compound & space group & functional & predicted band gap [eV] \\
\hline
ScCo2Si & Fm-3m, #225 & ML-DFT (r2SCAN) & 0.00 \\
K2TcSCl5 & Pnma, #62 & ML-r²SCAN+rVV10 & 1.10 \\
MgTi3C2N2 & P4/mmm, #123 & ML-DFT (r2SCAN) & 0.00 \\
Mg2MnGeO6 & Pna21 & ML-r²SCAN+U & 2.36 \\